{"compound": "B₃C₂TaTh₂", "space_group": "C2/m, no. 12", "method": "ML-r²SCAN+rVV10", "heat of formation [eV atom⁻¹]": -0.6}
{"compound": "In₇Pt₄Tb₃", "space_group": "C2/m, no. 12", "method": "ML-DFT-r2SCAN", "heat of formation [eV atom⁻¹]": -0.8}
{"compound": "AsPRuTiVZr", "space_group": "R3̄m, no. 166", "method": "ML-DFT-r2SCAN", "heat of formation [eV atom⁻¹]": -1.0}
{"compound": "Ta4V3Ga6Cu2Pd2", "space_group": "I-42m", "method": "ML-DFT-r2SCAN", "heat of formation [eV atom⁻¹]": -0.3}